Estimated by a model fitted to DFT

According to ML-estimated DFT-HSE06, the complex formed by an interstitial vanadium atom and an Y-for-Hf substitution in ferroelectric orthorhombic hafnium oxide (remark: shallow levels aren't counted) has a (-/2-) CTL above the VBM of 5.04 eV.